Compound; Theory; n-type SBH [eV]
Tl(0001)/corundum-structured Al2O3(0001) interface; ML-r²SCAN+rVV10 with HSE06 band edges; 4.8
Cu3Au(111)/Hf-ended SrHfO3(101) interface; ML-r²SCAN+rVV10 with HSE06 band edges; 2.8
In(101)/KCl(001) interface; ML-r²SCAN+rVV10 with HSE06 band edges; 2.7
Nb(110)/Sn-ended CaSnO3(010) interface; ML-r²SCAN+rVV10 with HSE06 band edges; 0.6
Zr(0001)/Na2O(110) interface; ML-r²SCAN+rVV10 with HSE06 band edges; 0.0
CuZn(110)/NaF(001) interface; ML-r²SCAN+rVV10 with HSE06 band edges; 4.1
Ir(111) on KBr(001) (rock salt structure); ML-r²SCAN+rVV10 with HSE06 band edges; 3.0
Os(0001) on La2SiO5(−101) (X1 oxyorthosilicate structure); ML-r²SCAN+rVV10 with HSE06 band edges; 3.1
Bi(0001)/LiGaO2(100) interface; ML-r²SCAN+rVV10 with HSE06 band edges; 1.8
W(110)/MgCO3(10−14) interface; ML-r²SCAN+rVV10 with HSE06 band edges; 2.5
Al(001)/Li3PO4(110) interface; ML-r²SCAN+rVV10 with HSE06 band edges; 4.1
Ba(110)/BaO-ended BaZrO3(001) interface; ML-r²SCAN+rVV10 with HSE06 band edges; 0.2
Fe(110) on Sr2TiO4(001) (K2NiF4 structure); ML-r²SCAN+rVV10 with HSE06 band edges; 0.0
TiN(001) on ZnTiO3(0001) (ilmenite structure); ML-r²SCAN+rVV10 with HSE06 band edges; 0.8
TiAl(101) on KCl(001) (rock salt structure); ML-r²SCAN+rVV10 with HSE06 band edges; 1.9
La(111)/ZnF2(110) interface; ML-r²SCAN+rVV10 with HSE06 band edges; 0.7
Cd(0001) on CdF2(111) (fluorite structure); ML-r²SCAN+rVV10 with HSE06 band edges; 0.2
Mo(110)/YTaO4(010) interface; ML-r²SCAN+rVV10 with HSE06 band edges; 1.1
Y(0001)/BaWO4(001) interface; ML-r²SCAN+rVV10 with HSE06 band edges; 1.1
RuAl(110)/PbO(001) interface; ML-r²SCAN+rVV10 with HSE06 band edges; 0.7
Pb(111)/BaO-ended BaSnO3(001) interface; ML-r²SCAN+rVV10 with HSE06 band edges; -0.1
Ir(111)/corundum-structured In2O3(11−20) interface; ML-r²SCAN+rVV10 with HSE06 band edges; -0.1
Pt3Sn(111)/ScPO4(100) interface; ML-r²SCAN+rVV10 with HSE06 band edges; 2.6
Y(0001)/AlN(10−10) interface; ML-r²SCAN+rVV10 with HSE06 band edges; 2.4